# Approximate values from a learned model for possibly hypothetical materials (not calculations)

Compound & Symmetry & Case & Theory & Remark & Result \\
\hline
Ba$_3$Cr$_2$O$_8$ (barium chromate(V)) & C2 & - & ML-r2SCAN+U & - & conduction-band effective mass 8.8 m0 \\
amorphous Hf84Nb12Al4 oxide & - & - & ML-r2SCAN+rVV10 & a learned potential made the glass & gravimetric density 8.71 g/cm^3 \\
K$_3$AsS$_4$ (potassium thioarsenate) & Pnma & neutral S-site vacancy, μ_S at the S-rich limit & ML-r2SCAN & - & ΔE$_f$ 0.95 eV \\
Na$_5$GdMo$_4$O$_{16}$ & Fdd2 & - & ML-HSE06 & - & estimated VBM–CBM gap 5.43 eV \\
Be$_2$Ge$_3$O$_8$ & P2 & - & ML-r2SCAN & - & high-frequency dielectric constant ε$_∞$ (r2SCAN) 3.49 \\
Lu$_2$Zr$_3$S$_9$ & R-3m & neutral S-site vacancy, μ_S at the S-rich limit & ML-r2SCAN+rVV10 & - & ΔE$_f$ 3.87 eV \\
Rb$_4$KTl$_3$Br$_8$ & R-3m & - & ML-r2SCAN+rVV10 & - & formation enthalpy -1.58 eV atom⁻¹ \\
LaHfN$_2$ & R-3m & - & ML-r2SCAN & - & bulk resistivity at room temperature 19.8 μΩ cm \\
Sr2Ca(NO4)2 & R-3m & - & ML-HSE06 & - & ε$_{inf}$ 2.81 \\
aluminum arsenide/Al$_x$Ga$_{1-x}$As (x = 0.25) interface on Si$_{0.875}$Ge$_{0.125}$(001) & - & - & ML-HSE06 with spin–orbit coupling & this method failed a lab check & ΔE$_v$ (AlAs relative to Al$_{0.25}$Ga$_{0.75}$As) -0.44 eV \\
UPdGa & P-62m & (10-10) surface & ML-RPBE & - & *OH adsorption energy ΔE from RPBE -1.50 eV \\
TiY$_3$ (10-11) surface & P6$_3$/mmc & - & ML-r2SCAN & - & workfunction 3.15 eV \\
KP$_3$O$_8$ (100) surface & Pnma & from the bulk band edges & ML-r2SCAN+U & - & E$_{vac}$ − E$_{VBM}$ 7.54 eV \\
Ir$_2$CuSn$_4$ & R-3m & - & ML-r2SCAN, from the Fermi surface & - & ⟨ω$_p$⟩ 5.52 eV \\
amorphous Si73La27 oxynitride with 81% N & - & - & ML-r2SCAN & a learned potential made the glass & static relative permittivity ε$_r$ 14.0 \\
LuAl$_8$AsPd$_3$Rh$_{10}$ (101) surface & I4/mmm & - & ML-r2SCAN & - & γ$_{surf}$ 1.89 J m-2 \\
Ta6Cu20P13 & P-3 & - & ML-r2SCAN & - & estimated VBM–CBM gap 0.00 eV \\
CuSbTe2 & R3m & (11-20) surface & ML-r2SCAN & - & E$_{vac}$ − E$_{VBM}$ 4.74 eV \\
amorphous Sb23As19S39Se19 & - & - & an ML model of a learned potential & - & specific mass 4.06 g/cm^3 \\
tantalum nitride (11-20) [P-62m] contact to barium telluride (100) & - & - & ML-r2SCAN+rVV10 with HSE06 band edges & this method failed a lab check & barrier height Φ$_{Bn}$ 1.81 eV \\
sodium selenide (111)/InSiTe$_3$ (0001) stack & - & - & ML-r2SCAN+rVV10 with HSE06 band edges & - & ΔE$_v$ (Na$_2$Se relative to InSiTe$_3$) 0.23 eV \\
As$_{0.26}$Te$_{0.66}$Se$_{0.08}$ glass & - & - & ML-r2SCAN+rVV10 & a learned potential made the glass & gravimetric density 5.42 g/cm^3 \\
YCu$_2$Mg$_2$ & I4/mmm & - & ML-r2SCAN & - & estimated VBM–CBM gap 0.00 eV \\
Ni$_2$PtUO$_8$ & Cmmm & - & ML-HSE06 & - & estimated VBM–CBM gap 0.00 eV \\